Output of a DFT surrogate for possibly hypothetical materials

Calculations on NaBaFe2C4 (Amm2) with ML-DFT (r2SCAN) yield a bulk modulus of 77 GPa. With ML-DFT (r2SCAN), we obtain for monoclinic (NH4)3Al2(PO4)3 (C2/c) a bulk modulus of 58 GPa. Calculations on Ca2Mg7Tc2Rh2 (Pnma) with ML-DFT (r2SCAN) yield a bulk modulus of 62 GPa. With ML-DFT (r2SCAN), we obtain for Ag8Zn3NiSc4F28 (P-1) a bulk modulus of 71 GPa.